A fitted model's guesses (not calculations)

When Ca2Rh12Ge7 in P-6 is calculated with ML-r2SCAN, the C44 is 70.6 GPa. We ran ML-r2SCAN on Zn2NiGeS5 in C2/m and found that its Young's modulus is 70 GPa. When Y3AlC in Pm-3m is calculated with ML-r2SCAN, the S-wave velocity VS is 3.99 km/s. We ran ML-r2SCAN shifted to the HSE06 gap on KAgF4 in I4/mcm and found that its Abbe number Vd is 26.4.